Output of a DFT surrogate for real and hypothetical materials (not calculations)

| formula | symmetry | theory | result |
|---|---|---|---|
| orthorhombic Cu$_{3}$Pd$_{3}$Sc$_{2}$ | Pmmm | ML-r²SCAN | cohesive energy with SOC 4.60 eV atom⁻¹ |
| P4/mmm NbIr(100) grown on Fm$\bar{3}$m Th(111) | - | ML-r²SCAN+rVV10 | contact potential difference 0.86 eV |
| tetragonal AlLiN$_{4}$SiSn | I$\bar{4}$ | ML-r²SCAN | averaged LO-phonon energy E$_{LO}$ 93.7 meV |
| trigonal BErO$_{5}$Si | P3$_{1}$ | ML-r²SCAN+U shifted to the HSE06 gap | birefringence in the long-wavelength limit 0.0127 |